Machine-learning estimates, not calculations

Task: estimate the ML-estimated DFT-HSE06 result for substitutional Al next to a vanadium interstitial in Si (remark: shallow levels aren't counted).
Answer: transition level above valence band (+2/+1) 0.02 eV

Task: estimate the ML-predicted DFT-r2SCAN result for vacancy-assisted diffusion of substitutional La on Ni sites in fluorite-type NiSi2 in No. 225.
Answer: migration barrier 3.71 eV

Q: What does ML-estimated DFT-HSE06 give for Ca substituting for In next to Ga substituting for In in bixbyite In2O3 in No. 206 (remark: shallow levels aren't counted)?
A: The transition level above valence band (+1/0) is 0.42 eV.

Q: What does estimated DFT-HSE06 give for Te substituting for O next to a H interstitial in theta-Al2O3 (remark: shallow levels aren't counted)?
A: The transition level below conduction band (+1/-1) is 2.12 eV.